In place of calculations or measurements, all entries below give a machine-learned model's estimate of what the named method would yield. Some random noise has been added.

The estimated r2SCAN data give the work of separation after relaxation for Pd(001)/SrMoO3(110) (cubic perovskite structure) with an amount of O equivalent to 1/2 ML between film and substrate (remark: not checked against measurements) as 0.5 J/m².
In this work, the defect-defect binding energy for a single Ni interstitial and an interstitial Al atom in adjacent positions in the HfSiO4 lattice (remark: all defects neutral) at the estimated HSE06 level is 0.39 eV.
For an extra Li atom between lattice sites in the interfacial region of TiAl3 (D022)/Si(111) (remark: an idealized interface), the estimated r2SCAN dopant segregation energy (positive if the dopant prefers the semiconductor interior to every interface site) is -0.91 eV.
The table lists the estimated r2SCAN segregation energy per dopant atom for the Bi-on-Ge substitution at the interface between WSi2 and Ge(110) (remark: an idealized interface) as -1.3 eV.
Applied to the nearest-neighbour pair of a single W atom replacing Ge and Mn substituting for Ge in SiGe (remark: all defects neutral), estimated HSE06 gives the binding energy as 0.67 eV.
